These calculated values have been blurred a little, so none is exact

GaN, Zn_Ga-Be_Ga associate by approximate HSE06 hybrid DFT => E_b for Fermi level at the conduction band minimum (energy released on pairing) -0.4 eV
sapphire (Al2O3), Ca_Al-C_O associate by approximate HSE06 hybrid DFT (remark: C_O–Ca_Al(-3) has rearranged away from the named sites) => triple acceptor level (−2/−3) above E_v 4.9 eV
monoclinic HfO2 (No. 14), F_i-Sc_Hf associate by approximate HSE06 hybrid DFT (remark: Sc_Hf–F_i(0) can rearrange into a lower defect; the host may rearrange around Sc_Hf–F_i(0); the host may rearrange around Sc_Hf–F_i(-1); Sc_Hf–F_i can rearrange into a lower defect) => acceptor level (0/−1) above E_v 0.98 eV